Estimated by a model fitted to DFT

## beta-Ga2O3 (space group C2/m), Fe on Ga's site next to Nb on Ga's site
ML-predicted DFT-HSE06 results
remark: shallow levels aren't counted
(−1/0) charge transition level above the VBM: 4.01 eV

## Si2N2O (space group Cmc21, No. 36), (Re_Si–V_O) defect complex
ML-predicted DFT-HSE06 results
remark: shallow levels aren't counted
(−3/−2) charge transition level above the VBM: 6.47 eV

## wurtzite AlN (space group P63mc, No. 186), diffusion of interstitial phosphorus, triply positive
estimated DFT-r2SCAN results
migration barrier: 1.48 eV

## zinc-blende CdTe, (W_Cd–V_Cd) defect complex
ML-DFT-HSE06 results
pair binding energy (W_Cd^{+2} + V_Cd^{-2} -> (W_Cd–V_Cd)^{0}, energy cost of separating the pair): 1.13 eV